Estimates for ideal, clean interfaces

Crystal  Method  Remark  Result
hexagonal ThNi₂(0001)/cubic Rb₂O(111) interface  ML-r2SCAN+rVV10  this method failed a lab check: work of separation  work per unit area to separate the interface into two free surfaces 0.65 J m⁻²
tetragonal TiAl₃(101)/trigonal MgBr₂(0001) interface  ML-r2SCAN+rVV10  this method failed a lab check: work of separation  work per unit area to separate the interface into two free surfaces 0.29 J m⁻²
Fm-3m TiN(100) on P6/mmm NbB2(10-11)  ML-r2SCAN+rVV10  -  work per unit area to separate the interface into two free surfaces 1.79 J m⁻²
cubic HoAuSn(110)/cubic VFeSb(110) interface  ML-r2SCAN+rVV10  -  work per unit area to separate the interface into two free surfaces 2.51 J m⁻²
cubic PrMg₂(100)/cubic Na(100) interface  ML-r2SCAN+rVV10  -  work per unit area to separate the interface into two free surfaces 0.89 J m⁻²
cubic VTc(111)/orthorhombic Y₃TaO₇(110) interface  ML-r2SCAN+rVV10  this method failed a lab check: work of separation  work per unit area to separate the interface into two free surfaces 2.1 J m⁻²
hexagonal Zr(0001)/orthorhombic MgSiN₂(100) interface  ML-r2SCAN+rVV10  this method failed a lab check: work of separation  work per unit area to separate the interface into two free surfaces 2.78 J m⁻²
hexagonal Ti₂InN(0001)/cubic BN(110) interface  ML-r2SCAN+rVV10  this method failed a lab check: work of separation  work per unit area to separate the interface into two free surfaces 3.82 J m⁻²
tetragonal Cr₅B₃(112)/rhombohedral CaCN₂(11-20) interface  ML-r2SCAN+rVV10  this method failed a lab check: work of separation  work per unit area to separate the interface into two free surfaces 1.41 J m⁻²
La(001) on NaCl(001) (rock salt structure)  ML-r2SCAN+rVV10  this method failed a lab check: a work of adhesion's change between two substrates  reversible work per unit area to separate the interface into two free surfaces 0.32 J m⁻²
orthorhombic Cu₃Al(100)/tetragonal V₃S(101) interface  ML-r2SCAN+rVV10  -  work per unit area to separate the interface into two free surfaces 2.98 J m⁻²
Fm-3m Pb(100) on I4/mmm TiAl3(101)  ML-r2SCAN+rVV10  -  work per unit area to separate the interface into two free surfaces 1.81 J m⁻²
tetragonal IrO₂(110)/rhombohedral CaCN₂(01-12) interface  ML-r2SCAN+rVV10  this method failed a lab check: work of separation  work per unit area to separate the interface into two free surfaces 1.4 J m⁻²
cubic Pt(111)/cubic TbTe(100) interface  ML-r2SCAN+rVV10  -  work per unit area to separate the interface into two free surfaces 2.87 J m⁻²
cubic PbSe(100)/cubic CdO(100) interface  ML-r2SCAN+rVV10  -  work per unit area to separate the interface into two free surfaces 0.75 J m⁻²
Fd-3m Ti2C(110) on Im-3m Na(110)  ML-r2SCAN+rVV10  -  work per unit area to separate the interface into two free surfaces 1.36 J m⁻²